* Cs2Pt(BrO3)6 (R-3): ML-HSE06 predicted VBM–CBM gap 4.11 eV
* LuAl2ThO5N (Pmc21): ML-HSE06 predicted VBM–CBM gap 4.65 eV
* ScSbSe3 (Pnma): ML-HSE06 predicted VBM–CBM gap 1.67 eV
* NiAl2SnS (P4/mmm): ML-HSE06 predicted VBM–CBM gap 0.00 eV